The following values are all machine-learning estimates of the named functional's results, rather than calculations or measurements. Some random noise has been added.

Q: What is the ML-estimated hybrid DFT (HSE06) binding energy of the complex for neutral defects (> 0 is attractive) for the Hf_i–Ta_i pair in cubic yttrium sesquioxide? A: about 0.9 eV.
This section concerns Sc on Ge(111) with substitutional As at the interface (remark: an idealized interface), whose segregation energy (dopant energy at the best interface site minus that inside the semiconductor) in ML-estimated DFT (r2SCAN) is -1.88 eV.
We consider a vacancy of Si next to Br on Si's site in diamond cubic Si (Fd-3m), for which the ML-estimated hybrid DFT (HSE06) binding energy E_b (isolated defects minus complex) for neutral pair from neutral constituents is 3.3 eV.
Property: energy of segregation (dopant at the optimal interface site minus dopant in the semiconductor); system: the Hf₂Cu/SiGe(110) heterointerface hosting the Mn_i defect (remark: an idealized interface); ML-estimated DFT (r2SCAN) value: about -2.6 eV.
Going by ML-estimated hybrid DFT (HSE06), the binding energy E_b (neutral pair from neutral constituents, isolated defects minus complex) for a Pt substitutional on Ge neighboring an interstitial vanadium atom in zinc-blende GeSi (#216, ordered mixed crystal) should be 1.58 eV.
